Machine-learning estimates, not calculations

Calculations on the F-Mn pair ($\mathrm{F_{N}}$–$\mathrm{Mn_{i}}$) in GaN with ML-estimated DFT-HSE06 (remark: shallow levels aren't counted) yield a transition level above valence band (+2/+1) of 2.24 eV.
With estimated DFT-HSE06, we obtain for the Te-H pair ($\mathrm{Te_{Sb}}$–$\mathrm{H_{i}}$) in GaSb (remark: shallow levels aren't counted) a transition level above valence band (+2/0) of 0.05 eV.
With estimated DFT-HSE06, we obtain for a vacancy of C next to interstitial Cu in C (Fd-3m) (remark: shallow levels aren't counted) a transition level above valence band (0/-1) of 2.45 eV.
Calculations on the Hf-K pair ($\mathrm{Hf_{Si}}$–$\mathrm{K_{Si}}$) in β-Si$_{3}$N$_{4}$ with ML-DFT-HSE06 (remark: shallow levels aren't counted) yield a transition level above valence band (+1/0) of 0.98 eV.